| Crystal | Space group | System | Functional | Remark | Result |
|---|---|---|---|---|---|
| hexagonal TiCrAs | P-62m | - | ML-r2SCAN meta-GGA | - | rigidity modulus 83 GPa |
| non-crystalline U0.32Ga0.13Te0.38S0.17 | - | - | ML-r2SCAN+D3 | a learned potential made the glass | formation energy -0.98 eV per atom |
| Pt3Ru/amorphous HfO2 stack | - | - | ML-r2SCAN meta-GGA | a learned potential made the glass; this method failed a lab check | effective workfunction Φ_eff 4.97 eV |
| non-crystalline Fe0.26Si0.07N0.46H0.21 (density 2.801 g/cm³) | - | - | ML-r2SCAN meta-GGA | a learned potential made the glass | static k value 12.7 |
| monoclinic MgZnBe2S4 | Pc | - | ML-HSE06 hybrid DFT | - | predicted bandgap energy 4.63 eV |
| cubic Zr3Tb | Pm-3n | Tb–Zr antisite pair, charge: 0 | ML-r2SCAN meta-GGA | - | site-exchange energy for two neighboring atoms 0.32 eV |
| monoclinic Sc4Zn6PtRh | Pm | - | ML-r2SCAN meta-GGA | - | predicted bandgap energy 0.00 eV |
| non-crystalline Ti0.54Ta0.46O2.23 | - | - | ML-r2SCAN+rVV10 | a learned potential made the glass | formation energy -3.16 eV per atom |